None of the values below was calculated or measured; each is a machine-learned estimate of what the named method would yield. Some random noise has been added.

For one Pt atom in an interstitial position at the boundary between Si(001) and a film of Y0.8Sr0.2O1.4 (remark: an idealized interface; a learned potential made the glass), the ML-DFT-r2SCAN dopant segregation energy (best interface site relative to the semiconductor interior, negative if the interface is preferred) is -0.4 eV.
With exchange and correlation described by ML-DFT-r2SCAN, the dopant segregation energy for Mg occupying one Si site at the interface of Si(111) with an overlayer of Nb6C5 (remark: an idealized interface) is -3.61 eV.
Method: ML-DFT-r2SCAN; property: interface segregation energy (referenced to the dopant inside the semiconductor, negative if the best interface site attracts it); structure: an interstitial Al atom sitting between the YSe film and the Si(001) surface (remark: an idealized interface); value: about -2.1 eV.
For an interstitial F atom at the plane of contact between Na and SiGe(110) (remark: an idealized interface), ML-DFT-r2SCAN gives the best-site segregation energy as -2.8 eV.
